Surrogate-model predictions

The Hf_Ca-I_F associate in CaF2 (Fm-3m) was studied in ML-HSE06 (remark: shallow levels aren't counted), where its transition level ε(0/1−) measured from the VBM equals 8.8 eV.
Within surrogate r²SCAN, interstitial vanadium diffusion in cuprite Cu2O (q = 0) is found to have a migration barrier of 0.81 eV.
Within surrogate HSE06, the B_Hf-Ca_Hf associate in monoclinic HfO2 (P21/c) is found to have a binding energy of the complex for E_F at midgap (positive if bound) of 0.22 eV.
Vacancy-mediated nitrogen diffusion on the arsenic sublattice in AlAs (q = +1) was studied in surrogate r²SCAN, where its migration barrier equals 2.66 eV.
I on C's site next to interstitial Ni in C (Fd-3m) was studied in estimated HSE06, where its binding energy of the complex for neutral defects (positive if bound) equals 2.47 eV.
Within estimated HSE06, the Ta_Zr-Co_i associate in monoclinic ZrO2 (P21/c) (remark: shallow levels aren't counted) is found to have a transition level ε(1−/2−) measured from the VBM of 5.13 eV.
The C_N-Mg_B associate in h-BN (P63/mmc) was studied in surrogate HSE06, where its binding energy of the complex for (C_N–Mg_B)′ from C_N^{×} + Mg_B′ (positive if bound) equals 0.2 eV.
Within ML-HSE06, the Zn_Si-v_N associate in beta-Si3N4 (P63/m) is found to have a binding energy of the complex for neutral defects (positive if bound) of 4.82 eV.
Within ML-predicted HSE06, the Nb_W-Se_S associate in 2H-WS2 is found to have a binding energy of the complex for neutral defects (positive if bound) of -0.06 eV.
Within estimated HSE06, the B_Si-Fe_i associate in low quartz (SiO2) is found to have a binding energy of the complex for (B_Si–Fe_i)^{•} from B_Si^{×} + Fe_i^{•} (positive if bound) of 3.04 eV.
Within ML-HSE06, interstitial Co next to interstitial Cr in diamond cubic Si (Fd-3m) is found to have a binding energy of the complex for neutral defects (positive if bound) of 0.58 eV.
The Ge_Hf-O_i associate in ordered Hf0.5Zr0.5O2 (Pc) (an ordered alloy) was studied in estimated HSE06, where its binding energy of the complex for neutral defects (positive if bound) equals 0.53 eV.